Surrogate-model predictions

formula, symmetry, case, functional, result
CuAu-I ordered In₀.₅Ga₀.₅As, P4̄m2, "chlorine–fluorine complex (Cl_As–F_As), an ordered alloy", estimated DFT-HSE06, binding energy (positive if they attract) (between neutral defects) 0.75 eV
zinc-blende GaAs, -, carbon–fluorine complex (C_Ga–Fᵢ), surrogate DFT-HSE06, binding energy (positive if they attract) (Fermi level at mid-gap) 0.72 eV
diamond cubic Si, -, vanadium substitutional complexed with a vanadium substitutional, surrogate DFT-HSE06, binding energy (positive if they attract) (vanadium_Si(0) + vanadium_Si(+1) → vanadium_Si–vanadium_Si(+1)) 0.73 eV
ferroelectric orthorhombic HfO₂, -, lithium–strontium complex (Li_Hf–Sr_Hf), ML-estimated DFT-HSE06, binding energy (positive if they attract) (Li_Hf(-1) + Sr_Hf(-2) → Li_Hf–Sr_Hf(-3)) 0.79 eV
hexagonal BN, -, aluminum–lutetium complex (Al_B–Lu_B), ML-estimated DFT-HSE06, binding energy (positive if they attract) (Al_B(0) + Lu_B(0) → Al_B–Lu_B(0)) 0.26 eV
B4 ZnO, -, silver–arsenic complex (Ag_Zn–As_O), estimated DFT-HSE06, binding energy (positive if they attract) (Fermi level at the conduction band's bottom) -0.37 eV
4H-SiC, -, beryllium–tin complex (Be_Si–Sn_Si), surrogate DFT-HSE06, binding energy (positive if they attract) (between neutral defects) 0.22 eV
monoclinic ordered Hf₀.₅Zr₀.₅O₂, Pc, "silver–hydrogen complex (Ag_Hf–Hᵢ), an ordered alloy", surrogate DFT-HSE06, binding energy (positive if they attract) (Ag_Hf(-3) + H_i(+1) → Ag_Hf–H_i(-2)) 1.15 eV
rutile TiO₂, P4₂/mnm, indium–selenium complex (In_Ti–Se_O), ML-estimated DFT-HSE06, binding energy (positive if they attract) (Fermi level at mid-gap) 0.07 eV
bixbyite In2O3, Ia-3, interstitial H next to interstitial Ni, estimated DFT-HSE06, binding energy (positive if they attract) (H_i(+1) + Ni_i(0) → H_i–Ni_i(+1)) 0.27 eV
wurtzite GaN, P6₃mc, sulfur–zirconium complex (S_N–Zr_Ga), surrogate DFT-HSE06, binding energy (positive if they attract) (between neutral defects) -0.73 eV
2H-MoS2, P63/mmc, Be on Mo's site next to Ti on Mo's site, ML-predicted DFT-HSE06, binding energy (positive if they attract) (Be_Mo(-2) + Ti_Mo(-1) → Be_Mo–Ti_Mo(-3)) -0.34 eV
tetragonal SrTiO₃, I4/mcm, silicon–tin complex (Si_Sr–Sn_Ti), ML-estimated DFT-HSE06, binding energy (positive if they attract) (between neutral defects) -0.02 eV
diamond-cubic Ge, -, platinum–tellurium complex (Pt_Ge–Te_Ge), ML-estimated DFT-HSE06, binding energy (positive if they attract) (Pt_Ge(-2) + Te_Ge(+2) → Pt_Ge–Te_Ge(0)) 1.47 eV
rock-salt MgO, -, gallium–copper complex (Ga_Mg–Cuᵢ), ML-DFT-HSE06, binding energy (positive if they attract) (between neutral defects) 1.81 eV
zinc-blende CdTe, -, iodine–phosphorus complex (I_Te–P_Te), surrogate DFT-HSE06, binding energy (positive if they attract) (I_Te(+1) + P_Te(-1) → I_Te–P_Te(0)) 0.38 eV
ZnTe, F-43m, N on Te's site next to interstitial Fe, estimated DFT-HSE06, binding energy (positive if they attract) (N_Te(-1) + Fe_i(+2) → N_Te–Fe_i(+1)) 1.18 eV
m-ZrO₂, -, iodine–vacancy complex (I_O–V_Zr), estimated DFT-HSE06, binding energy (positive if they attract) (I_O(+1) + v_Zr(-4) → I_O–v_Zr(-3)) 3.31 eV
rhombohedral LaAlO₃, -, manganese–vacancy complex (Mn_Al–V_Al), ML-predicted DFT-HSE06, binding energy (positive if they attract) (Fermi level at the conduction band's bottom) -0.87 eV
rutile SnO₂, -, carbon–beryllium complex (C_Sn–Beᵢ), ML-estimated DFT-HSE06, binding energy (positive if they attract) (C_Sn(0) + Be_i(+2) + 2 e⁻ → C_Sn–Be_i(0)) 2.11 eV
alpha-quartz SiO₂, -, phosphorus–rhenium complex (P_Si–Re_Si), surrogate DFT-HSE06, binding energy (positive if they attract) (P_Si(+1) + Re_Si(-1) → P_Si–Re_Si(0)) 1.99 eV
zinc-blende InP, -, gallium–silicon complex (Ga_P–Si_In), surrogate DFT-HSE06, binding energy (positive if they attract) (Fermi level at the conduction band's bottom) 1 eV
α-quartz GeO2, P3121, C on O's site next to Cu on Ge's site, estimated DFT-HSE06, binding energy (positive if they attract) (Fermi level at the host's own trapped hole's level) 6.28 eV
diamond (C), -, carbon–sodium complex (Cᵢ–Naᵢ), estimated DFT-HSE06, binding energy (positive if they attract) (C_i(-2) + Na_i(+1) → C_i–Na_i(-1)) 4.98 eV